Estimated by a model fitted to DFT

ML-r2SCAN+rVV10 predicts that manganese phosphorus trisulfide (001) covered by Ti3B4(001) (remark: this method failed a lab check: work of separation) has an ideal work of separation (W_sep) of 2.13 J m⁻².
ML-r2SCAN+rVV10 gives calcium fluoride (110) covered by iron(110) (remark: this method failed a lab check: work of separation) an ideal work of separation (W_sep) of 0.62 J m⁻².